Compound & Space group & Case & Theory & Remark & Result \\
\hline
Pm(0001)/NdRhO$_{3}$(100) Schottky contact & - & - & ML-r²SCAN+rVV10 with HSE06 band edges & this method failed a lab check; 4f levels left out & electron barrier 0.77 eV \\
triclinic AgAl$_{2}$BaSbTe$_{5}$ & P-1 & (-111)-oriented surface & ML-GGA-PBEsol & - & surface energy 0.28 J/m2 \\
tetragonal Nb$_{3}$TaY$_{4}$O$_{16}$ & P-4m2 & (101)-oriented surface & ML-r²SCAN & - & ionization energy 6.85 eV \\
a-Al$_{0.44}$Si$_{0.31}$Ti$_{0.25}$O$_{1.78}$ & - & - & ML-HSE & a learned potential made the glass & estimated gap with tail states 4.42 eV \\